Neural-network predictions for possibly hypothetical materials (not simulated directly):

Calculations on monoclinic Cu1 O8 Os2 Tm2 (space group Cm, No. 8) with ML-HSE06 hybrid DFT (remark: 4f levels left out) yield an estimated Eg of 1.3 eV.
Calculations on monoclinic Au2 Ba1 Mn1 S4 (space group C2/m, No. 12) with ML-HSE06 hybrid DFT yield an estimated Eg of 0.3 eV.
With ML-HSE06 hybrid DFT, we obtain for monoclinic Rb2 Te4 U1 Y1 (space group P2/m, No. 10) an estimated Eg of 1.1 eV.
Calculations on orthorhombic Ca1 O6 Pd1 Sn2 (space group Cmmm, No. 65) with ML-HSE06 hybrid DFT yield an estimated Eg of 2.1 eV.
Calculations on hexagonal Al1 Si2 Y6 (space group P-62m, No. 189) with ML-HSE06 hybrid DFT yield an estimated Eg of 0.0 eV.
With ML-G0W0 with spin-orbit coupling, we obtain for catangasite (calcium tantalum gallium silicate) an estimated Eg of 6.8 eV.
With ML-HSE06 hybrid DFT, we obtain for triclinic O7 Ta1 Y3 (space group P-1, No. 2) an estimated Eg of 5.2 eV.
With ML-HSE06 hybrid DFT, we obtain for Li4ZrO3(O2) (space group C2/m) an estimated Eg of 4.7 eV.
Calculations on orthorhombic Bi1 Cu3 Te4 (space group Pmn21, No. 31) with ML-HSE06 hybrid DFT yield an estimated Eg of 0.0 eV.
Calculations on triclinic Al1 Cs8 La6 O16 Y1 (space group P-1, No. 2) with ML-HSE06 hybrid DFT yield an estimated Eg of 3.9 eV.
Calculations on triclinic Mg1 Mn1 O5 Si1 (space group P-1, No. 2) with ML-HSE06 hybrid DFT yield an estimated Eg of 3.3 eV.
Calculations on Pd2YSe4 (space group Imma) with ML-HSE06 hybrid DFT yield an estimated Eg of 0.0 eV.
With ML-DD-r²SCANH with spin-orbit coupling, we obtain for monoclinic O15 P5 Pb2 Rb1 (space group Pc, No. 7) an estimated Eg of 7.5 eV.
Calculations on triclinic Ba1 Cu3 La1 Sb4 Y1 (space group P1, No. 1) with ML-HSE06 hybrid DFT yield an estimated Eg of 0.0 eV.
With ML-HSE06 hybrid DFT, we obtain for trigonal La3 O29 Ta13 Tl2 (space group P3c1, No. 158) an estimated Eg of 0.9 eV.
With ML-HSE06 hybrid DFT, we obtain for Sn4SbAs5 (space group I4/mmm) an estimated Eg of 0.0 eV.
With ML-HSE06 hybrid DFT, we obtain for trigonal Al1 Hf1 O3 (space group P-3, No. 147) an estimated Eg of 2.4 eV.
Calculations on Li4Ba2SrAs4 (space group Cc) with ML-HSE06 hybrid DFT yield an estimated Eg of 1.0 eV.
Calculations on Rb2TiO3 (space group Cmce) with ML-DD-r²SCANH with spin-orbit coupling yield an estimated Eg of 7.4 eV.
With ML-HSE06 hybrid DFT, we obtain for triclinic Cd1 F4 O1 Ti1 (space group P-1, No. 2) an estimated Eg of 5.4 eV.
With ML-HSE06 hybrid DFT, we obtain for orthorhombic Cd14 Se16 Sn1 (space group Pma2, No. 28) an estimated Eg of 1.3 eV.
Calculations on monoclinic C9H15N9OZn (space group Cc, No. 9) with ML-HSE06 hybrid DFT yield an estimated Eg of 6.0 eV.
Calculations on monoclinic F4 H7 N1 Ni5 O10 Zn1 (space group P21, No. 4) with ML-HSE06 hybrid DFT yield an estimated Eg of 3.8 eV.
With ML-HSE06 hybrid DFT, we obtain for monoclinic Br1 Cd2 Sb3 (space group C2/c, No. 15) an estimated Eg of 1.4 eV.